A fitted model's guesses for materials that may not exist

formula; space group; theory; square of the largest thickness-shear coupling factor k [%]
SrZn4S5; #156; ML-DFT (r2SCAN); 1.8